Machine-learning estimates for possibly hypothetical materials

formula & space group & case & functional & remark & result \\
\hline
AlAs0.4375P0.5625/In0.8125Ga0.1875P on GaP0.5Sb0.5(001) & - & - & ML-HSE06 with spin–orbit coupling & this method failed a lab check & valence band offset of AlAs0.4375P0.5625 with respect to In0.8125Ga0.1875P -0.2 eV \\
PdS2 monolayer on a Ta(111) electrode & - & - & ML-r²SCAN+rVV10 with HSE06 band edges & this method failed a lab check & electron Schottky barrier 1.4 eV \\
tetragonal SrO2 & I4/m & iron at the strontium position & ML-DFT-HSE06 & further charges may be stable & charge-state transition level (0/1−) referenced to the VBM 3.6 eV \\
olivine-type Ca2SiS4 & - & - & ML-DFT-r2SCAN & - & direction-averaged phonon thermal conductivity of the isotopically pure crystal at room temperature from the Boltzmann transport equation with r2SCAN 4 W/(m·K) \\
monoclinic BiCdSe2Cl & C2/m & - & ML-r²SCAN+rVV10 & - & valence-band hole effective mass 1.0 m_e \\
Si37.1Nb2O25N36 glass & - & - & ML-r²SCAN+rVV10 & a learned potential made the glass & mass density (ρ) 3.0 g/cm³ \\
orthorhombic MgAlBS4 (110) & Pnma & from the bulk band edges & ML-DFT-HSE06 & - & ionization potential (IP) 7.5 eV \\
junction between InxGa1−xAs (x = 0.9375) and In0.1875Al0.75Ga0.0625As0.5Sb0.5 (substrate: InAs(110)) & - & - & ML-HSE06 with spin–orbit coupling & this method failed a lab check & valence band offset of In0.9375Ga0.0625As with respect to In0.1875Al0.75Ga0.0625As0.5Sb0.5 -0.1 eV \\
tetragonal CuBe2AlTe4 & I-4 & neutral tellurium vacancy, Te-rich regime & ML-r²SCAN+rVV10 & - & defect formation enthalpy ΔH_f 3.6 eV \\
CaAg(111)/TiO2(100) [P42/mnm] interface & - & - & ML-r²SCAN+rVV10 & this method failed a lab check & work of separation 1.6 J/m² \\
Hf26.1Al10.2O56.1N7.6 glass & - & - & ML-DFT-r2SCAN & a learned potential made the glass & static dielectric constant 18 \\
tetragonal Nb4ZnB (110) & P4/mcc & - & an ML model of the study of adsorption in HSE06+D4 (starting from r²SCAN's structures) & - & HSE06-D4 adsorption energy of CO -3.2 eV \\
C18H12N4O4 & P-1 & - & ML-r²SCAN+rVV10 & - & valence-band hole effective mass 6 m_e \\
tetragonal Ca3Cu2O4Cl2 & I4/mmm & - & ML-DFT-r2SCAN & - & bulk modulus B_0 76 GPa \\
V/a-HfSiO4 interface & - & - & ML-DFT-r2SCAN & a learned potential made the glass & ideal work of separation with unrelaxed surfaces 2.5 J/m² \\
CuTa2O6 & Cmmm & - & ML-r²SCAN+U & - & bulk modulus B_0 206 GPa \\
tetragonal Cs7RbPt4Cl16F8 & P-4 & - & ML-r²SCAN+rVV10 & - & effective mass of electrons 3 m_e \\
HoZnW2O8 & P63 & - & ML-DFT-r2SCAN & - & valence-band hole effective mass 9 m_e \\
BeSe & F-43m & F on Se's site & ML-DFT-HSE06 & further charges may be stable & charge-state transition level (0/1−) referenced to the VBM 3.0 eV \\
monolayer PtSe2 on NbSe2 & - & - & ML-r²SCAN+rVV10 & - & work of separation without relaxation 0.3 J/m² \\
Sc2CuY & Fm-3m & (211) surface & ML-r²SCAN+rVV10 & - & workfunction 3.2 eV \\
La9Sn2Rh3C14 & Imma & - & ML-r²SCAN, from the Fermi surface & - & ⟨ω_p⟩ 1.6 eV \\
monoclinic Sr2Zr3O8 & C2/m & native zirconium interstitial & ML-DD-RSH-CAM & further charges may be stable & charge-state transition level (0/1−) referenced to the VBM 6.5 eV \\
monoclinic AgVO(AsO4) & C2/c & - & ML-r²SCAN, quasi-harmonic to first order & - & r²SCAN orientation-averaged coefficient of linear thermal expansion at room temperature 8 ppm/K \\
Si16.4Hf13.8P2.6O67.1 glass & - & - & ML-r²SCAN+rVV10 & a learned potential made the glass & mass density (ρ) 4.9 g/cm³ \\
tetragonal LaMg8Pd4 & I4/mmm & - & ML-DFT-r2SCAN & - & bulk modulus B_0 69 GPa \\
rhombohedral ZnGeO3 & R3c & phosphorus at the germanium position, in the growth regime where the defect forms most readily & ML-r²SCAN with HSE06 band edges & further charges may be stable & formation energy for E_F in the middle of the band gap -0.1 eV \\
Ti2CuSi4 & Cmcm & - & ML-DFT-r2SCAN & - & plasma energy ħω_p (r2SCAN) 2.9 eV \\
Sb(0001)/Zr-terminated SrZrO3(101) (orthorhombic perovskite type) interface & - & - & ML-r²SCAN+rVV10 with HSE06 band edges & - & electron Schottky barrier 2.8 eV \\
cubic Ba2YbTaO6 & Fm-3m & - & ML-DFT-r2SCAN & - & effective mass of electrons 15 m_e \\
orthorhombic NaClO2I2 & Cmcm & - & ML-DFT-r2SCAN & - & effective mass of electrons 0.5 m_e \\
monoclinic C16H16BrNO5 & P21 & - & ML-r²SCAN+rVV10 & - & heat of formation -0.2 eV atom⁻¹ \\